Rough figures, taken from calculations and perturbed at random

We ran approximate HSE06 on strontium in place of one hafnium atom beside magnesium replacing a hafnium atom in monoclinic HfO2 [P21/c] (remark: the host may rearrange around Mg_Hf–Sr_Hf(0); the host may rearrange around Mg_Hf–Sr_Hf(-2)) and found that its ε(0/-2) − E_V is 1.29 eV.

We ran approximate HSE06 on Li on Ga's site next to N on O's site in beta-Ga2O3 [C2/m] and found that its binding energy (positive if they attract) (Li_Ga(0) + N_O(+2) → Li_Ga–N_O(+2)) is 3.14 eV.